Within ML-r2SCAN+rVV10, monolayer SnS on NbN(100) is found to have an unrelaxed work of adhesion of 1.60 J/m2.
Within ML-r2SCAN+rVV10, 1L BiOCl in contact with Pt(110) is found to have an unrelaxed work of adhesion of 0.72 J/m2.
1L PdSe<sub>2</sub> in contact with Al(100) was studied in ML-r2SCAN+rVV10, where its unrelaxed work of adhesion equals 3.68 J/m2.
1L phosphorene in contact with Ru(0001) was studied in ML-r2SCAN+rVV10, where its unrelaxed work of adhesion equals 3.80 J/m2.
1L GeSe in contact with HfSiS was studied in ML-r2SCAN+rVV10, where its unrelaxed work of adhesion equals 0.36 J/m2.
1L Bi<sub>2</sub>Te<sub>3</sub> in contact with Tl(0001) was studied in ML-r2SCAN+rVV10, where its unrelaxed work of adhesion equals 0.49 J/m2.
Within ML-r2SCAN+rVV10, monolayer SnS on AuIn2(111) is found to have an unrelaxed work of adhesion of 0.59 J/m2.
Within ML-r2SCAN+rVV10, 1L MoTe<sub>2</sub> in contact with Nb<sub>2</sub>CS<sub>2</sub> is found to have an unrelaxed work of adhesion of 0.36 J/m2.
1L HfS<sub>2</sub> in contact with Cr(110) was studied in ML-r2SCAN+rVV10, where its unrelaxed work of adhesion equals 2.41 J/m2.
Within ML-r2SCAN+rVV10, 1L WSe<sub>2</sub> in contact with IrTe<sub>2</sub> is found to have an unrelaxed work of adhesion of 0.32 J/m2.
Within ML-r2SCAN+rVV10, 1L WS<sub>2</sub> in contact with Ti<sub>2</sub>CCl<sub>2</sub> is found to have an unrelaxed work of adhesion of 0.30 J/m2.
1L WSi<sub>2</sub>N<sub>4</sub> in contact with Ru(10-11) was studied in ML-r2SCAN+rVV10, where its unrelaxed work of adhesion equals 0.61 J/m2.
Within ML-r2SCAN+rVV10, 1L SnS<sub>2</sub> in contact with TiN(100) is found to have an unrelaxed work of adhesion of 1.21 J/m2.
1L SnSe<sub>2</sub> in contact with Al(100) was studied in ML-r2SCAN+rVV10, where its unrelaxed work of adhesion equals 5.86 J/m2.
1L MoTe<sub>2</sub> in contact with Zn(10-10) was studied in ML-r2SCAN+rVV10, where its unrelaxed work of adhesion equals 0.43 J/m2.
1L GeSe in contact with TiC(100) was studied in ML-r2SCAN+rVV10, where its unrelaxed work of adhesion equals 0.90 J/m2.
1L ZrS<sub>2</sub> in contact with PtTe was studied in ML-r2SCAN+rVV10, where its unrelaxed work of adhesion equals 0.29 J/m2.
Within ML-r2SCAN+rVV10, 1L PtSe<sub>2</sub> in contact with Au(111) is found to have an unrelaxed work of adhesion of 0.80 J/m2.
1L ZrS<sub>3</sub> in contact with TiN(100) was studied in ML-r2SCAN+rVV10, where its unrelaxed work of adhesion equals 1.31 J/m2.
Within ML-r2SCAN+rVV10, monolayer WSe2 on Fe(100) is found to have an unrelaxed work of adhesion of 0.95 J/m2.
1L MoSSe (Se side down) in contact with Cu<sub>3</sub>Au(111) was studied in ML-r2SCAN+rVV10, where its unrelaxed work of adhesion equals 0.75 J/m2.
Within ML-r2SCAN+rVV10, monolayer PtSe2 on CuZn(110) is found to have an unrelaxed work of adhesion of 0.92 J/m2.
1L PtS<sub>2</sub> in contact with NbSe<sub>2</sub> was studied in ML-r2SCAN+rVV10, where its unrelaxed work of adhesion equals 0.31 J/m2.